Surrogate-model predictions

Compound	Symmetry	Case	Method	Result
w-AlN	-	phosphorus–nitrogen defect pair (P_N–N_i)	surrogate DFT-HSE06	E_bind (positive = bound) for Fermi level in the middle of the gap 0.63 eV
bixbyite Y2O3	-	diffusion of the Sr_Y-V_Y complex, charge state -4	ML-estimated DFT-r2SCAN	migration barrier 2.7 eV
alpha-quartz SiO2	P3221	arsenic–sodium defect pair (As_Si–Na_i)	ML-estimated DFT-HSE06	E_bind (positive = bound) for (As_Si–Na_i) (q = +1) formed from As_Si (q = 0) + Na_i (q = +1) 0.32 eV
cubic BN	-	iron–gallium defect pair (Fe_B–Ga_N)	estimated DFT-HSE06	E_bind (positive = bound) for neutral defects 1.85 eV
rutile (TiO2)	-	carbon–fluorine defect pair (C_Ti–F_i)	surrogate DFT-HSE06	E_bind (positive = bound) for (C_Ti–F_i) (q = +1) formed from C_Ti (q = +1) + F_i (q = 0) 0.78 eV
α-Al2O3	-	selenium–chlorine defect pair (Se_O–Cl_i)	ML-estimated DFT-HSE06	E_bind (positive = bound) for (Se_O–Cl_i) (q = +3) formed from Se_O (q = +2) + Cl_i (q = +1) 0.19 eV
Ge-I	-	antimony–manganese defect pair (Sb_Ge–Mn_i)	ML-predicted DFT-HSE06	E_bind (positive = bound) for (Sb_Ge–Mn_i) (q = +1) formed from Sb_Ge (q = +1) + Mn_i (q = 0) 0.1 eV
β-Si3N4	-	Ta_i diffusion, charge state +1	ML-estimated DFT-r2SCAN	migration barrier 0.95 eV